# Machine-learning estimates for known or invented materials (not calculations)

Q: What does ML-r2SCAN on a learned potential's paths give for calcium vacancy hopping in orthorhombic CaGeO3 (No. 62) (ion charge: 2, path: the easiest)?
A: The migration barrier is 3.4 eV.

Task: estimate the ML-r2SCAN on a learned potential's paths result for Ge migration by the interstitial mechanism in TiGe2 (Fddd) (path: the easiest).
Answer: migration barrier 0.0 eV

Task: estimate the ML-HSE06 on a learned potential's paths result for indium interstitial migration in monoclinic K3In24Sb3As22 (No. 15) (ion charge: 3, path: the easiest).
Answer: migration barrier 0.7 eV

Q: What does ML-HSE06 on a learned potential's paths give for oxygen vacancy hopping in monoclinic SnP2O6 (No. 15) (ion charge: -2, path: the easiest)?
A: The migration barrier is 0.6 eV.

Q: What does ML-r2SCAN+rVV10 on a learned potential's paths give for arsenic interstitial migration in rhombohedral As (No. 166) (path: the easiest)?
A: The migration barrier is 0.2 eV.

Task: estimate the ML-HSE06 on a learned potential's paths result for oxygen vacancy hopping in orthorhombic CrAlO3 (No. 62) (ion charge: -2, path: the easiest).
Answer: migration barrier 1.2 eV

Task: estimate the ML-r2SCAN on a learned potential's paths result for Cu migration by the interstitial mechanism in Cu3LaSe4 (Pmn21) (charge: 1, path: the easiest).
Answer: migration barrier 0.2 eV

Task: estimate the ML-r2SCAN on a learned potential's paths result for vanadium vacancy hopping in orthorhombic Cr2V3 (No. 63) (path: the easiest).
Answer: migration barrier 0.8 eV

Task: estimate the ML-r2SCAN on a learned potential's paths result for ytterbium interstitial migration in C-type Yb2O3 (ion charge: 2, path: the easiest).
Answer: migration barrier 1.4 eV

Task: estimate the ML-r2SCAN+rVV10 on a learned potential's paths result for germanium vacancy hopping in orthorhombic YbGeScTe2S (No. 63) (ion charge: 1, path: the easiest).
Answer: migration barrier 0.9 eV

Q: What does ML-r2SCAN on a learned potential's paths give for oxygen vacancy hopping in cubic Ac2O3 (No. 206) (ion charge: -2, path: the easiest)?
A: The migration barrier is 0.8 eV.

Task: estimate the ML-HSE06 on a learned potential's paths result for oxygen vacancy hopping in tetragonal LuBiO4 (No. 125) (ion charge: -2, path: the easiest).
Answer: migration barrier 0.5 eV

Task: estimate the ML-r2SCAN on a learned potential's paths result for Pd migration by the vacancy mechanism in PdO (P42/m) (charge: 2, path: the easiest).
Answer: migration barrier 1.7 eV

Task: estimate the ML-r2SCAN on a learned potential's paths result for oxygen interstitial migration in orthorhombic BaIn2O4 (No. 62) (ion charge: -2, path: the easiest).
Answer: migration barrier 0.8 eV

Task: estimate the ML-r2SCAN on a learned potential's paths result for nickel vacancy hopping in orthorhombic Sc2Ni5As (No. 55) (path: the easiest).
Answer: migration barrier 0.9 eV

Q: What does ML-r2SCAN+U+rVV10 on a learned potential's paths give for nickel vacancy hopping in rhombohedral NiF2 (No. 166) (ion charge: 2, path: the easiest)?
A: The migration barrier is 1.3 eV.

Task: estimate the ML-r2SCAN+rVV10 on a learned potential's paths result for Y migration by the vacancy mechanism in Y2Mg3Te3Se3 (Pmn21) (charge: 3, path: the easiest).
Answer: migration barrier 1.3 eV

Q: What does ML-r2SCAN on a learned potential's paths give for Zr migration by the interstitial mechanism in HfZrAg2Ge4 (P4mm) (path: the easiest)?
A: The migration barrier is 1.1 eV.

Q: What does ML-HSE06 on a learned potential's paths give for Zr migration by the interstitial mechanism in Tl4ZrS4 (P4mm) (charge: 3, path: the easiest)?
A: The migration barrier is 1.2 eV.

Q: What does ML-HSE06 on a learned potential's paths give for calcium interstitial migration in hexagonal Ca3SrTa2O9 (No. 194) (ion charge: 2, path: the easiest)?
A: The migration barrier is 0.8 eV.

Task: estimate the ML-HSE06 on a learned potential's paths result for lithium vacancy hopping in monoclinic LiErInHSe3 (No. 13) (ion charge: 1, path: the easiest).
Answer: migration barrier 0.5 eV

Q: What does ML-HSE06 on a learned potential's paths give for indium vacancy hopping in tetragonal ordered InAs0.5P0.5 (No. 122) (ion charge: 3, path: the easiest)?
A: The migration barrier is 1.5 eV.

Q: What does ML-r2SCAN on a learned potential's paths give for oxygen vacancy hopping in rhombohedral ZnLu2SnO6 (No. 146) (ion charge: -2, path: the easiest)?
A: The migration barrier is 0.9 eV.

Q: What does ML-r2SCAN on a learned potential's paths give for vanadium vacancy hopping in cubic HfV2 (No. 227) (path: the easiest)?
A: The migration barrier is 0.5 eV.